Surrogate-model predictions

Within ML-hybrid DFT (HSE06), the (Cl_i–Cr_i) defect complex in diamond cubic silicon in Fd-3m is found to have an E_bind ((Cl_i–Cr_i)^{••} formed from Cl_i^{•} + Cr_i^{•}, positive means attraction) of 0.14 eV.
Within ML-hybrid DFT (HSE06), the (Ga_B–Sn_B) defect complex in hexagonal boron nitride is found to have an E_bind ((Ga_B–Sn_B)′ formed from Ga_B^{×} + Sn_B′, positive means attraction) of 0.34 eV.